A fitted model's guesses for possibly hypothetical materials:

rhombohedral Ni3C(10-14)/cubic In2O3(100) interface / ML-r2SCAN+rVV10 with HSE06 band edges (remark: this method failed a lab check) / electron injection barrier: -0.18 eV
BaMg2Ga2Si2O10 (space group Pnma) / ML-PBE0 / E_f: -2.71 eV per atom
a-Al2O3-Y2O3-SiO2-TiO2 (molar ratio 40.5:31.9:22.4:5.2) / an ML model of a learned potential / dens.: 3.79 g/cm3
USb2 (uranium diantimonide) (space group P4/nmm) / ML-r2SCAN+rVV10 / predicted band gap: 0.00 eV